Formula, Method, Remark, Work per unit area to separate the interface without relaxation [J m-2]
IrFe deposited on a-HfO2, ML-r²SCAN, a learned potential made the glass, 2.22
Ti3Ca deposited on a-HfO2, ML-r²SCAN, a learned potential made the glass, 3.22
NbTa deposited on a-HfSiO4, ML-r²SCAN, a learned potential made the glass, 2.21
Sb3Zn deposited on a-SiO2, ML-r²SCAN, a learned potential made the glass, 0.09